As6Cl3Er2GdO12 in No. 123 was studied in ML-r²SCAN and HSE06, where its static dielectric constant equals 14.4.